Compound, Functional, Remark, low-frequency dielectric constant
amorphous Ge26Si12Se37S25, ML-r²SCAN, a learned potential made the glass, 9
amorphous B68Rb32 oxide, ML-r²SCAN, a learned potential made the glass, 6.1
amorphous In33Te53S14, ML-r²SCAN, a learned potential made the glass, 22
amorphous B69H15Zr11C5 (2.298 g/cc), ML-r²SCAN, a learned potential made the glass, 17
amorphous Si0.72Al0.28O0.873N0.658, ML-r²SCAN, a learned potential made the glass, 7.0
amorphous 31.9HfO2–30.8TiO2–27.5SiO2–9.9Ga2O3 (mol%), ML-r²SCAN, a learned potential made the glass, 14
amorphous B0.59Hf0.41O0.682N0.682, ML-r²SCAN, a learned potential made the glass, 13
amorphous Hf90B10 oxynitride with 37% N, ML-r²SCAN, a learned potential made the glass, 22
amorphous 55.7SiO2–26.6B2O3–17.7ZnO (mol%), ML-r²SCAN, a learned potential made the glass, 4.5
amorphous 63.8In2O3–27.6ZnO–8.6B2O3 (mol%), ML-r²SCAN, a learned potential made the glass, 15
amorphous Si0.86B0.14O0.867N0.709, ML-r²SCAN, a learned potential made the glass, 5.5
amorphous 41.8Ga2O3–58.2GeO2 (mol%), ML-r²SCAN, a learned potential made the glass, 10
amorphous 65.8HfO2–25.5Nb2O5–8.7Al2O3 (mol%), ML-r²SCAN, a learned potential made the glass, 19
amorphous N57Ga27Hf16 oxide, ML-r²SCAN, a learned potential made the glass, 9
amorphous 41.4Al2O3–38.7Ta2O5–19.8HfO2 (mol%), ML-r²SCAN, a learned potential made the glass, 13
amorphous Zr64Bi26Y10 oxynitride with 44% N, ML-r²SCAN, a learned potential made the glass, 29